Output of a DFT surrogate for possibly hypothetical materials (not first-principles results)

β-Ga2O3/β-Al0.75In0.5Ga0.75O3 heterojunction, pseudomorphic on β-Al0.25Ga1.75O3(010)
functional: an ML model of a dielectric-dependent hybrid with spin–orbit coupling
remark: this method failed a lab check
valence band offset (β-Ga2O3 relative to β-Al0.75In0.5Ga0.75O3): -0.08 eV

LaScO3/AgNbO3 heterojunction, pseudomorphic on PrScO3(001)
functional: an ML model of a dielectric-dependent hybrid with spin–orbit coupling
remark: this method failed a lab check
valence band offset (LaScO3 relative to AgNbO3): -0.90 eV

β-Al1.5In0.5O3/β-Al0.75In0.25GaO3 on β-Al0.75In0.25GaO3(−201)
functional: an ML model of a dielectric-dependent hybrid with spin–orbit coupling
remark: this method failed a lab check
valence band offset (β-Al1.5In0.5O3 relative to β-Al0.75In0.25GaO3): -0.10 eV

Sr0.5Ca0.5TiO3/SrSnO3 on SrTiO3(001)
functional: an ML model of a dielectric-dependent hybrid with spin–orbit coupling
remark: this method failed a lab check
valence band offset (Sr0.5Ca0.5TiO3 relative to SrSnO3): 0.98 eV

SrxCa1−xHfO3 (x = 0.5)/BiYO3 heterojunction, pseudomorphic on SrTiO3(001)
functional: an ML model of a dielectric-dependent hybrid with spin–orbit coupling
remark: this method failed a lab check
valence band offset (Sr0.5Ca0.5HfO3 relative to BiYO3): -1.53 eV

La0.5Bi0.5InO3/Sr0.5Pb0.5HfO3 on KNbO3(001)
functional: an ML model of a dielectric-dependent hybrid with spin–orbit coupling
remark: this method failed a lab check
valence band offset (La0.5Bi0.5InO3 relative to Sr0.5Pb0.5HfO3): 0.08 eV

PbHf0.75Ti0.25O3/Sr0.5Pb0.5SnO3 on BiScO3(001)
functional: an ML model of a dielectric-dependent hybrid with spin–orbit coupling
remark: this method failed a lab check
valence band offset (PbHf0.75Ti0.25O3 relative to Sr0.5Pb0.5SnO3): 0.40 eV

PbHfxSn1−xO3 (x = 0.25)/LaScO3 heterojunction, pseudomorphic on SrZrO3(001)
functional: an ML model of a dielectric-dependent hybrid with spin–orbit coupling
remark: this method failed a lab check
valence band offset (PbHf0.25Sn0.75O3 relative to LaScO3): 0.56 eV

β-Al1.25In0.5Ga0.25O3/β-(AlxGa1−x)2O3 (x = 0.375) heterojunction, pseudomorphic on β-AlIn0.5Ga0.5O3(010)
functional: an ML model of a dielectric-dependent hybrid with spin–orbit coupling
remark: this method failed a lab check
valence band offset (β-Al1.25In0.5Ga0.25O3 relative to β-Al0.75Ga1.25O3): -0.21 eV

LaScO3/BiAlO3 heterojunction, pseudomorphic on CaZrO3(001)
functional: an ML model of a dielectric-dependent hybrid with spin–orbit coupling
remark: this method failed a lab check
valence band offset (LaScO3 relative to BiAlO3): -0.64 eV

Ca0.5Pb0.5Zr0.25Ti0.75O3/KTaO3 on KTaO3(001)
functional: an ML model of a dielectric-dependent hybrid with spin–orbit coupling
remark: this method failed a lab check
valence band offset (Ca0.5Pb0.5Zr0.25Ti0.75O3 relative to KTaO3): 1.26 eV

LaAl0.75Sc0.25O3/LaAl0.75Y0.25O3 on NdGaO3(001)
functional: an ML model of a dielectric-dependent hybrid with spin–orbit coupling
remark: this method failed a lab check
valence band offset (LaAl0.75Sc0.25O3 relative to LaAl0.75Y0.25O3): -0.02 eV

SrSnO3/KxNa1−xNbO3 (x = 0.5) heterojunction, pseudomorphic on SrTiO3(001)
functional: an ML model of a dielectric-dependent hybrid with spin–orbit coupling
remark: this method failed a lab check
valence band offset (SrSnO3 relative to K0.5Na0.5NbO3): -0.64 eV

LaYO3/BaxSr1−xZrO3 (x = 0.5) heterojunction, pseudomorphic on PbZrO3(001)
functional: an ML model of a dielectric-dependent hybrid with spin–orbit coupling
remark: this method failed a lab check
valence band offset (LaYO3 relative to Ba0.5Sr0.5ZrO3): 0.35 eV

β-Al0.25In0.25Ga1.5O3/β-(AlxGa1−x)2O3 (x = 0.375) heterojunction, pseudomorphic on β-Ga2O3(001)
functional: an ML model of a dielectric-dependent hybrid with spin–orbit coupling
remark: this method failed a lab check
valence band offset (β-Al0.25In0.25Ga1.5O3 relative to β-Al0.75Ga1.25O3): 0.06 eV

β-Al0.5In0.5GaO3/β-Al0.25Ga1.75O3 on β-AlGaO3(010)
functional: an ML model of a dielectric-dependent hybrid with spin–orbit coupling
remark: this method failed a lab check
valence band offset (β-Al0.5In0.5GaO3 relative to β-Al0.25Ga1.75O3): 0.27 eV